Compound & Space group & Case & Functional & Remark & Result \\
\hline
magnesium phosphide MgP2 & P41212 & (0 0 1) face, from the bulk band edges & ML-HSE & - & VBM depth below vacuum 5.22 eV \\
CH5BrNO3PZn & P21/c & - & ML-r²SCAN+rVV10 & - & ΔHf -1.05 eV atom⁻¹ \\
ZnSiAs2(110) grown on BaSb2O6(10-11) & - & - & ML-r²SCAN+rVV10 with HSE06 band edges & - & valence band offset of ZnSiAs2 with respect to BaSb2O6 3.75 eV \\
lanthanum oxychloride & P4/nmm & - & ML-r²SCAN & - & electronic part of the relative permittivity at the r²SCAN level 4.05 \\
Na2Mg6(CO3)7 & P-3c1 & point defect H_{i} & an ML model of the study of a defect (r²SCAN, against HSE06's band edges, with one trapped carrier's self-interaction removed) & further charges may be stable & E_form (mid-gap Fermi level, growth conditions favoring the defect) 1.89 eV \\
GaGeO2(10-17) surface & R-3m & - & ML-r²SCAN & - & surface energy σ 0.59 J m-2 \\
NiSi2(110)/GaS monolayer junction & - & - & ML-r²SCAN+rVV10 & - & unrelaxed work of adhesion 0.31 J m-2 \\
Ba-Zn-Bi compound BaZnBi2 & I4/mmm & (1 1 6) face & ML-GGA-PBEsol & - & electron work function 3.43 eV \\
zinc cobalt selenide ZnCoSe2 & I-42d & - & ML-r²SCAN+rVV10 & - & electron band mass 2.77 m0 \\
Li3(PO4)2 & C2/c & (11-2) surface, from the bulk band edges & ML-HSE & - & VBM depth below vacuum 8.56 eV \\
Na2Hf(OH)6 in bilayer form & - & - & ML-r²SCAN+rVV10 & this method failed a lab check & W_sep 0.456 J m-2 \\
amorphous Ge17Se56S27 & - & - & ML-r²SCAN+rVV10 & a learned potential made the glass & E_form -0.07 eV atom⁻¹ \\
interface of Zn0.1875Cd0.8125S0.9375Se0.0625 with HgCdS (37.5% Hg), coherently strained to (001)-oriented InP & - & - & ML-HSE06 + spin-orbit coupling & this method failed a lab check & conduction band offset of Hg0.375Cd0.625S with respect to Zn0.1875Cd0.8125S0.9375Se0.0625 -0.59 eV \\
DyNiSn & P-62m & - & ML-r²SCAN & - & Drude plasma frequency 2.88 eV \\
crystalline AuMo gate electrode on a-Al2O3, with 4.5 interfacial O atoms per nm² & - & - & ML-r²SCAN & a learned potential made the glass & unrelaxed W_sep 1.94 J m-2 \\
lithium tin chloride Li2SnCl6 & R-3 & - & ML-r²SCAN+rVV10 & - & mh 2.94 m0 \\